Crystal  Symmetry  Case  Method  Result
hexagonal Ni3W  P63/mmc, No. 194  -  ML-DFT-r2SCAN  vibrational Helmholtz energy A_vib at 50 K 37.0 meV per atom
orthorhombic CaY2O10P2  Fdd2, No. 43  300 K  ML-r2SCAN+U  v_median of heat-carrying phonons 3.12 km s⁻¹
Ir3P  I4/mmm  -  ML-DFT-r2SCAN  binding energy per atom relative to free atoms (SOC included) 5.92 eV atom⁻¹
orthorhombic Sr3Te2S  Immm, No. 71  -  ML-r2SCAN+rVV10  stiffness coefficient c44 24.6 GPa